# ML estimates for known or invented materials

ML-r²SCAN run on ScAl2Ca (Pmma) finished: lowest plasmon = 13.0 eV
ML-r²SCAN run on Hf2RuSi2 (Immm) finished: lowest plasmon = 19.6 eV
ML-r²SCAN run on Ir3PdGa4 (P6/mmm) finished: lowest plasmon = 18.8 eV
ML-r²SCAN run on MgCuAl3 (P21/m) finished: lowest plasmon = 14.7 eV
ML-r²SCAN run on AlHf2InN (P4/mmm) finished: lowest plasmon = 15.2 eV
ML-r²SCAN run on Ba2PtRh3Ta4 (P-4m2) finished: lowest plasmon = 12.1 eV
ML-r²SCAN run on La3Zr12N14 (P2/m) finished: lowest plasmon = 7.7 eV
ML-r²SCAN+rVV10 run on SrCaSc2P2 (P4mm) finished: lowest plasmon = 13.6 eV
ML-r²SCAN run on Mn2NiGe (I-4m2) finished: lowest plasmon = 17.5 eV
ML-r²SCAN+rVV10 run on Sr2AgZn7 (Amm2) finished: lowest plasmon = 10.6 eV
ML-r²SCAN run on MnFe2B2 (Cmmm) finished: lowest plasmon = 21.9 eV
ML-r²SCAN run on BaCaMn2Ni2P4 (P63mc) finished: lowest plasmon = 15.3 eV
ML-r²SCAN run on Y4Ho2GeSe2S2 (P2/m) finished: lowest plasmon = 16.7 eV
ML-r²SCAN run on YHoGa16Fe4Ru4 (Cmme) finished: lowest plasmon = 16.6 eV
ML-r²SCAN run on Ti18Fe3Cu16C23 (Pbcn) finished: lowest plasmon = 14.9 eV
ML-r²SCAN run on Cs12Y3CuPt8 (P-62m) finished: lowest plasmon = 6.2 eV